Estimated by a model fitted to DFT

Compound & Theory & Remark & Work of separation [J/m^2] \\
\hline
hexagonal Mn$_{5}$Ge$_{3}$(10$\bar{1}$0) covered by tetragonal Co$_{2}$B(211) & estimated r²SCAN+rVV10 & - & 3.35 \\
tetragonal Sn(100) covered by orthorhombic TiGe$_{2}$(111) & estimated r²SCAN+rVV10 & - & 1.12 \\
tetragonal CdSnAs$_{2}$(100) covered by bcc Mo(100) & estimated r²SCAN+rVV10 & this method failed a lab check: work of separation & 2.77 \\
F-43m AlAs(110) on Fm-3m Rb2TeCl6(110) & estimated r²SCAN+rVV10 & - & 0.76 \\